Q: What does ML-r2SCAN+rVV10 give for the LaGaSiIrS₄(011) surface (P1̄, triclinic)?
A: The surface formation energy is 0.69 J/m2.

Q: What does ML-DFT-r2SCAN give for Ti3Rh (Pm-3n)?
A: The electrical resistivity at 300 K is 88 μΩ·cm.

Task: estimate the ML-DFT-r2SCAN result for a neutral B vacancy in LaB6 (Pm-3m) (B-rich).
Answer: E_f 3.40 eV

Task: estimate the ML-DFT-r2SCAN result for Ca6Ge6PdAu (Ibca).
Answer: formation energy per atom -0.77 eV/atom

Task: estimate the ML model of a dielectric-dependent hybrid with spin–orbit coupling result for the KNbO₃/SrHfₓSn₁₋ₓO₃ (x = 0.75) heterojunction, pseudomorphic on NdScO₃(001) (remark: this method failed a lab check).
Answer: conduction band offset Ec(second layer) − Ec(first layer) 3.29 eV

Q: What does ML-DFT-r2SCAN give for amorphous Zn67La33 oxide (remark: a learned potential made the glass)?
A: The low-frequency dielectric constant is 17.8.

Q: What does ML-r2SCAN+rVV10 give for a Pt(111) [Fm3̄m]/MgB₂(101̄1) [P6/mmm] junction, coincidence cell 3 (remark: this method failed a lab check)?
A: The work of separation is 4.11 J/m2.

Task: estimate the ML-DD-RSH-CAM result for W incorporated on the Nb sublattice (WNb) in Ca₇MgNb₁₆O₃₂ (Cm, monoclinic) (remark: further charges may be stable).
Answer: donor level (+1/0) above Ev 1.43 eV

Task: estimate the ML-r2SCAN+rVV10 with HSE06 band edges result for Au(111) on LaScO₃(100) (orthorhombic perovskite type).
Answer: electron Schottky barrier 3.16 eV

Q: What does ML-r2SCAN+U and HSE06 give for AlCuReO6 (P4bm)?
A: The clamped-ion dielectric permittivity ε(∞) is 4.93.

Q: What does ML-r2SCAN+rVV10 with HSE06 band edges give for Pb incorporated on the Cd sublattice (PbCd) in cadmium(II) telluride (CdTe) (P6₄22, hexagonal) (at the defect's most favorable μ limit) (remark: further charges may be stable)?
A: The formation energy with the Fermi level at midgap is 0.26 eV.

Task: estimate the ML-r2SCAN+rVV10 result for Nb(110) on LaGaO₃(100) (orthorhombic perovskite type) (remark: this method failed a lab check).
Answer: work of separation 2.59 J/m2